Estimated by a model fitted to DFT

{"compound": "Ni3Sn4(100) [C2/m] covered by YSi2(11-20) [P6/mmm]", "method": "ML-predicted r²SCAN+rVV10", "work per unit area to separate the interface into two free surfaces [J/m²]": 2.56}
{"compound": "AlP(111)B [F-43m] covered by YNbO4(22-1) [C2/c]", "method": "ML-predicted r²SCAN+rVV10", "work per unit area to separate the interface into two free surfaces [J/m²]": 1.34}